Task: estimate the ML-r2SCAN+rVV10 with HSE06 band edges result for rhombohedral NaErS2(0001) covered by orthorhombic Ca2SiO4(100) (remark: 4f levels left out).
Answer: VBO (film relative to the substrate) -1.31 eV

Task: estimate the ML-r2SCAN+rVV10 with HSE06 band edges result for cubic NaBr(100) covered by cubic NaF(100).
Answer: VBO (film relative to the substrate) -2.31 eV

Task: estimate the ML-r2SCAN+rVV10 with HSE06 band edges result for pyroxene-type BiGaO3(001) covered by cubic NaBr(100).
Answer: VBO (film relative to the substrate) -0.19 eV

Task: estimate the ML-r2SCAN+rVV10 with HSE06 band edges result for hexagonal MoTe2(0001) covered by hexagonal BeO(11-20).
Answer: VBO (film relative to the substrate) -3.44 eV

Q: What does ML-r2SCAN+rVV10 with HSE06 band edges give for orthorhombic SrCaSn(001) covered by rhombohedral AlF3(0001)?
A: The VBO (film relative to the substrate) is -7.25 eV.

Q: What does ML-r2SCAN+rVV10 with HSE06 band edges give for cubic SrO(100) covered by orthorhombic BaTiO3(100), lattice match 2?
A: The VBO (film relative to the substrate) is -0.21 eV.

Q: What does ML-r2SCAN+rVV10 with HSE06 band edges give for R-3m CuGaO2(01-12) on P42/mcm AgTaF6(102)?
A: The VBO (film relative to the substrate) is 1.83 eV.

Q: What does ML-r2SCAN+rVV10 with HSE06 band edges give for cubic CsPbF3(100) covered by orthorhombic LaFeO3(100)?
A: The VBO (film relative to the substrate) is -0.68 eV.